Formula & Method & Remark & n-type Schottky barrier height [eV] \\
\hline
monoclinic TaSb2(001)/trigonal HfS2(0001) stack & ML-r2SCAN+rVV10 with HSE06 band edges & this method failed a lab check & 0.23 \\
fluorite-type PrH2(110)/tetragonal AlGaAs2(100) [zincblende (110)] stack, coincidence cell 3 & ML-r2SCAN+rVV10 with HSE06 band edges & this method failed a lab check; 4f levels left out & 0.70 \\
cubic Ir(110)/monoclinic Gd3BiO3(100) stack & ML-r2SCAN+rVV10 with HSE06 band edges & this method failed a lab check; 4f levels left out & 1.05 \\
bcc Li(100)/tetragonal SrWO4(101) stack, coincidence cell 3 & ML-r2SCAN+rVV10 with HSE06 band edges & this method failed a lab check & 0.51 \\
CsCl-type NdZn(110)/cubic FeSi(100) stack & ML-r2SCAN+rVV10 with HSE06 band edges & this method failed a lab check; 4f levels left out & 0.78 \\
Pm-3m ScAl3(100) on Fm-3m K2Se(111) & ML-r2SCAN+rVV10 with HSE06 band edges & this method failed a lab check & 0.59 \\
orthorhombic NiGe(101)/cubic AlAs(110) stack & ML-r2SCAN+rVV10 with HSE06 band edges & this method failed a lab check & 0.91 \\
hexagonal Hf5Al3N(10-10)/cubic La2O3(110) stack & ML-r2SCAN+rVV10 with HSE06 band edges & this method failed a lab check & 0.83 \\
tetragonal Ta2Ni(101)/tetragonal BaTiO3(100) stack & ML-r2SCAN+rVV10 with HSE06 band edges & this method failed a lab check & 0.16 \\
β-Mo2N(101)/hexagonal Si3N4(10-10) stack & ML-r2SCAN+rVV10 with HSE06 band edges & this method failed a lab check & 3.48 \\
hexagonal NdGa2(0001)/olivine-type BeAl2O4(100) stack & ML-r2SCAN+rVV10 with HSE06 band edges & this method failed a lab check; 4f levels left out & 3.63 \\
pyrochlore Bi2Ir2O7(110)/trigonal CaCd2As2(0001) stack & ML-r2SCAN+rVV10 with HSE06 band edges & this method failed a lab check & 0.65 \\